At the ML-r²SCAN level, Ba₉Si₃N₁₀ (P6₃/m, #176) shows an E_coh per atom of 4.66 eV atom⁻¹.